Machine-learning estimates for known or invented materials:

According to ML-r²SCAN with HSE06 band edges, a substitutional arsenic dopant (As_Si) in orthorhombic silicon [Cmcm] (at the chemical potential limit most favorable to the defect) (remark: further charges may be stable) has a midgap formation energy of 0.37 eV.